Estimates, from a fitted model

Table. ML-estimated high-frequency dielectric constant.
CdFe1.85Rh0.15S4 8.2
Pb3MnSb2O9 5.2
NaAlS2 3.83
Fe7BiO12 6.5
Ru0.75Os0.25N2 16.6
La3Bi5Se12 15.0
Er2Rb3S9Tb3 4.73
BaMg5As4 8.0
Tb2BiFe2IO10 4.91
C0.56Si0.44F4 1.62
MnBi0.15Sb1.85Te4 30.1
Rb2Zn3O4 3.30
CeCo4P12 [Im-3] 21.5
Ag0.03VTl2.97Se4 [I-43m] 8.4
RbCaBr3 2.77
SrPrGaO4 4.06
TePdO4 5.2
Ba0.9Ca0.1AgP 10.9
Zn3MgV2O9 3.99
FBr 3.67
FeH2 [P4_2/mnm] 7.0
GdP7O19 [P-6c2] 2.52
SrTlInGa2S6 5.4
B0.92In0.08P [F-43m] 8.9
BaEu2O4 [Pnma] 4.30
Rb3Zr2I3Cl8 3.33
CsGaO2 3.13
ZnS0.2Te0.8 6.9
Cs4TlF7 2.24
Tb3Cd2Br13 3.74
Na2YSbF10 1.90
AlSb0.92P0.08 10.0